Surrogate-model predictions for known or invented materials

When Fm-3m MgS(100) on Pnna GeAsSe(001) is calculated with ML-r2SCAN+rVV10 with HSE06 band edges, the ΔEv (MgS relative to GeAsSe) is 0.29 eV.
When a (21-30)-oriented surface of AlCNb2 in P6_3/mmc is calculated with ML-PBEsol, the E_surf is 2.57 J/m2.